| crystal | symmetry | case | method | remark | result |
|---|---|---|---|---|---|
| GaBi2F9 | P21/m | (20-1) surface, from the bulk band edges | ML-DFT-HSE06 | - | ionization energy 9.37 eV |
| Cr1 Ir2 O6 | No. 136 | - | ML-r²SCAN+U | - | bulk modulus 271 GPa |
| La1 Mg14 Y1(10-11) slab | No. 162 | - | ML-DFT-r2SCAN | - | work function 3.49 eV |
| Si0.03125Ge0.96875/Si0.4375Ge0.5625 heterojunction (substrate: Si0.84375Ge0.15625(110)) | - | - | ML-HSE06 + SOC | this method failed a lab check | electron barrier from the first layer into the second -0.06 eV |
| Ir13 Ni3(001) slab | No. 38 | - | ML-RPBE | - | adsorption energy of N by RPBE -0.35 eV |
| Cl1 Li1 | No. 194 | - | ML-DFT-r2SCAN | - | shear modulus 19.5 GPa |
| Al3 As3 Ga1 Li1 Te2 | No. 44 | - | ML-DFT-r2SCAN | - | bulk modulus 52 GPa |
| largely disordered NiZr on amorphous HfO2 with 2 O/nm² between them | - | - | ML-DFT-r2SCAN | a learned potential made the glass | unrelaxed work of separation 3.89 J/m² |